The numbers that follow are not calculations or measurements: all are machine-learned estimates of what the specified method would give. Some random noise has been added.

Based on ML-HSE, the binding energy (energy released when two neutral defects form a neutral pair) for a single rhenium atom replacing W paired with silicon at a site normally held by Se at nearest-neighbour distance in 1L WSe2 is estimated at about 1.45 eV.
This section concerns the PtSn4/Si(110) interface with the sulfur interstitial (remark: an idealized interface), whose solute segregation energy (energy with the dopant at its preferred interface site less that with it in the semiconductor) in ML-r²SCAN is -2.0 eV.
The entry for the copper interstitial where CaGe (CrB type) meets Si(110) (remark: an idealized interface) records the ML-r²SCAN energy of segregation (dopant at the optimal interface site minus dopant in the semiconductor) as -1.5 eV.
The ML-HSE data give the association energy (energy released on pairing) for neutral pair from neutral constituents for a complex of a Zr interstitial and Ru on the Ti site in anatase TiO2 (I4_1/amd) as 4.62 eV.
